Predictions of a model fitted to DFT for possibly hypothetical materials (not calculations).

With ML-r2SCAN+rVV10 shifted to the HSE06 gap, we obtain for ordered Na2KSb0.5As0.5 (P-6m2) an index of refraction n for 589 nm light of 3.16.

Calculations on Ag3MnSe2 (silver manganese selenide) (Ibam) with ML-r2SCAN shifted to the HSE06 gap yield an index of refraction n for 589 nm light of 3.65.

With ML-r2SCAN shifted to the HSE06 gap, we obtain for Ba2Y2O5 (Ima2) an index of refraction n for 589 nm light of 1.92.

With ML-r2SCAN+rVV10 shifted to the HSE06 gap, we obtain for BaSr2HgCl8 (C2) an index of refraction n for 589 nm light of 1.80.

Calculations on Na3BeGaSi2O8 (P21212) with ML-r2SCAN shifted to the HSE06 gap yield an index of refraction n for 589 nm light of 1.57.

With ML-r2SCAN shifted to the HSE06 gap, we obtain for calcium silicon nitride (P2_1/c) an index of refraction n for 589 nm light of 2.10.

With ML-r2SCAN shifted to the HSE06 gap, we obtain for iridium diarsenide (P2_1/c) an index of refraction n for 589 nm light of 4.90.

With ML-r2SCAN+rVV10 shifted to the HSE06 gap, we obtain for NaBrF6 (Pa-3) an index of refraction n for 589 nm light of 1.71.

Calculations on Cs3Sn2PaO6 (cesium tin protactinium oxide) (P-3m1) with ML-r2SCAN shifted to the HSE06 gap yield an index of refraction n for 589 nm light of 2.10.

Calculations on AlGdTeO6 (P-31c) with ML-r2SCAN shifted to the HSE06 gap yield an index of refraction n for 589 nm light of 1.87.

With ML-r2SCAN shifted to the HSE06 gap, we obtain for Ag3KTe2O8 (P-3m1) an index of refraction n for 589 nm light of 1.99.

With ML-r2SCAN shifted to the HSE06 gap, we obtain for ThZnAsN (P4/nmm) an index of refraction n for 589 nm light of 3.81.

Calculations on ordered Ca6Hf0.75Zr0.25S8 (Pa-3) with ML-r2SCAN shifted to the HSE06 gap yield an index of refraction n for 589 nm light of 2.32.

Calculations on NaBa2PuO6 (sodium barium plutonium oxide) (C2/m) with ML-r2SCAN shifted to the HSE06 gap yield an index of refraction n for 589 nm light of 2.14.

With ML-r2SCAN+rVV10 shifted to the HSE06 gap, we obtain for LiMgScCd2Ge4Br18 (C2/c) an index of refraction n for 589 nm light of 2.26.

With ML-r2SCAN shifted to the HSE06 gap, we obtain for Ba3Ca4O7 (barium calcium oxide) (Immm) an index of refraction n for 589 nm light of 1.93.

Calculations on Cs24Tl2ZnI19Br9 (P2_1/m) with ML-r2SCAN+rVV10 shifted to the HSE06 gap yield an index of refraction n for 589 nm light of 1.79.

With ML-r2SCAN shifted to the HSE06 gap, we obtain for Ge3P4 (P-43m) an index of refraction n for 589 nm light of 4.42.

With ML-r2SCAN+rVV10 shifted to the HSE06 gap, we obtain for K3AgSrCl6 (potassium silver strontium chloride) (P-3m1) an index of refraction n for 589 nm light of 1.65.

Calculations on K3BiF7 (potassium bismuth fluoride) (Cm) with ML-r2SCAN shifted to the HSE06 gap yield an index of refraction n for 589 nm light of 1.53.

With ML-r2SCAN shifted to the HSE06 gap, we obtain for Ba4Ti5Ge4O22 (C2/m) an index of refraction n for 589 nm light of 2.06.

Calculations on Li4CrPaO6 (lithium chromium protactinium oxide) (C2) with ML-r2SCAN+U shifted to the HSE06 gap yield an index of refraction n for 589 nm light of 1.96.

With ML-r2SCAN+rVV10 shifted to the HSE06 gap, we obtain for Cs2VSeO2 (C2/m) an index of refraction n for 589 nm light of 1.99.

Calculations on C4H14Pb2Br2Pd (P21/c) with ML-r2SCAN+rVV10 shifted to the HSE06 gap yield an index of refraction n for 589 nm light of 2.03.

Calculations on ordered K0.25Na0.75BO2 (R-3) with ML-r2SCAN shifted to the HSE06 gap yield an index of refraction n for 589 nm light of 1.54.

Calculations on Fe6Ni4O15 (iron nickel oxide) (P-1) with ML-r2SCAN+U shifted to the HSE06 gap yield an index of refraction n for 589 nm light of 3.01.

With ML-r2SCAN shifted to the HSE06 gap, we obtain for CsRa2Mg2F9 (cesium radium magnesium fluoride) (P-1) an index of refraction n for 589 nm light of 1.52.

Calculations on PbSrPtF6 (lead strontium platinum fluoride) (P-31c) with ML-r2SCAN shifted to the HSE06 gap yield an index of refraction n for 589 nm light of 1.71.

Calculations on Bi14WO24 (I4/m) with ML-r2SCAN shifted to the HSE06 gap + SOC yield an index of refraction n for 589 nm light of 2.60.

With ML-r2SCAN+rVV10 shifted to the HSE06 gap, we obtain for ordered Mg0.25Zn0.75In2O4 (P4_2/mnm) an index of refraction n for 589 nm light of 2.00.

Calculations on NaAlSe2 (sodium aluminum selenide) (I4/mcm) with ML-r2SCAN shifted to the HSE06 gap yield an index of refraction n for 589 nm light of 2.39.

Calculations on HCl3O8 (P2_1/c) with ML-r2SCAN+rVV10 shifted to the HSE06 gap yield an index of refraction n for 589 nm light of 1.71.